AuCrO2 (R-3m), at 300 K
functional: ML-r2SCAN
heat capacity weighted anharmonic linewidth percent of frequency: 0.55

Y2BaSe4 (Cmcm)
functional: ML-r2SCAN + spin-orbit coupling
r2SCAN gap with the coupling: 1.20 eV

Re2O3Cl7 (P21/c), (10-1) surface, from the bulk band edges
functional: ML-r2SCAN+rVV10
electron affinity: 5.93 eV

Ga8SbAs4P3 (P-4m2)
functional: ML-r2SCAN+rVV10 and r2SCAN
elastic constant (C13): 52 GPa

K2MgSe2 (Ibam)
functional: ML-r2SCAN+rVV10 shifted to the HSE06 gap
Abbe number: 17.2

Ag4VSe3Te8 (R-3m)
functional: ML-r2SCAN+rVV10
unscreened plasma energy of free electrons: 2.57 eV

GdSiO3 (P21/c), temp. 300 K
functional: ML-r2SCAN+U
lattice thermal diffusivity: 2.11 mm²/s

Pb3Er2Sn3S12 (Pmc21)
functional: ML-r2SCAN
hole density of states mass: 1.87 m_e